Estimates for ideal, clean interfaces

According to ML-r²SCAN+rVV10, Pn-3m SiC$_2$N$_4$(110) with a Cmmm Nb$_5$B$_6$(010) overlayer (remark: this method failed a lab check: work of separation) has a work of separation W$_{sep}$ of 2.1 J m-2.